# Values estimated by a neural network for real and hypothetical materials

[ML-DFT (r2SCAN)] ordered Hf0.75Ti0.25S2 (R-3m): average LTC at 300 K excluding isotope scattering, from r2SCAN Boltzmann transport calculations = 5.9 W m-1 K-1
[ML-r2SCAN+rVV10] Au3CsS2 (P-3m1), at T = 300 K: isotopically pure lattice thermal conductivity = 0.57 W m-1 K-1